Surrogate-model predictions for known or invented materials:

Within ML-DFT-r2SCAN, a largely disordered TiLa gate electrode on HfO2 (remark: a learned potential made the glass; this method failed a lab check) is found to have an effective work function of 3.34 eV.
GdB6 in Pm-3m was studied in ML-DFT-r2SCAN, where its shear modulus equals 96 GPa.